Surrogate-model predictions

With ML-estimated HSE06, we obtain for one Be atom in an interstitial position paired with Sc on the Hf sublattice at nearest-neighbour distance in polar orthorhombic HfO2 (remark: shallow levels aren't counted) a thermodynamic charge transition level (+2/+1) from the valence band of 0.33 eV.
Calculations on interstitial hydrogen paired with a sodium interstitial in monoclinic ZrO2 with ML-estimated HSE06 (remark: shallow levels aren't counted) yield a transition level above valence band (+2/0) of 3.73 eV.
With estimated HSE06, we obtain for a complex of a Cu_In substitution and Sn substituting for In in bixbyite In2O3 (remark: shallow levels aren't counted) a ε(+1/0) above the valence band maximum of 0.95 eV.
Calculations on N on O's site next to interstitial N in α-quartz SiO2 with surrogate HSE06 (remark: shallow levels aren't counted) yield a 0/-2 ionization level above the VBM of 5.59 eV.
Calculations on zinc replacing a zirconium atom paired with a V_Hf vacancy in HfZrO4 (Pc) (an ordered alloy) with ML-HSE06 (remark: shallow levels aren't counted) yield a +1/0 ionization level above the VBM of 0.59 eV.
Calculations on P occupying one N site paired with an interstitial Cu atom at nearest-neighbour distance in wurtzite GaN (P63mc) with ML-HSE06 (remark: shallow levels aren't counted) yield a transition level above valence band (+1/-1) of 3.06 eV.
Calculations on the Ga_Al-Cr_i complex in wurtzite AlN with ML-estimated HSE06 (remark: shallow levels aren't counted) yield a +2/+1 level, VBM-referenced of 1.92 eV.
Calculations on the nearest-neighbour pair of one Cu atom in place of a host Al atom and an interstitial O atom in α-Al2O3 with ML-HSE06 (remark: shallow levels aren't counted) yield a transition level for -2/-4 relative to the VBM of 4.92 eV.